Task: estimate the ML-r²SCAN+rVV10 result for MnBe$_{3}$Hg$_{3}$Se$_{6}$S (I$\bar{4}$m2) (remark: without LO-TO splitting).
Answer: highest phonon wavenumber at q = 0 (without LO–TO splitting) 529 cm-1

Task: estimate the ML-r²SCAN+rVV10 with HSE06 band edges result for Ag(001) on Na2O(110) (antifluorite structure).
Answer: electron injection barrier 1.24 eV

Q: What does ML-r²SCAN+rVV10 give for In(101)/Pt$_{2}$Si(112) (remark: this method failed a lab check)?
A: The work of separation is 2.07 J m-2.

Q: What does an ML model of the study of adsorption in HSE06+D4 (starting from r²SCAN's structures) give for the (100) surface of MgPdPt3 (P21/m)?
A: The O adsorption energy (HSE06+D4) is 1.23 eV.